# Output of a DFT surrogate for possibly hypothetical materials (not calculations)

* Y₈Te₃PSe₃ [R3̄m, #166]: ML-r2SCAN+rVV10 lowest principal unscreened plasma frequency 1.54 eV
* CoRh₂ [Pmm2, #25]: ML-r²SCAN lowest principal unscreened plasma frequency 4.29 eV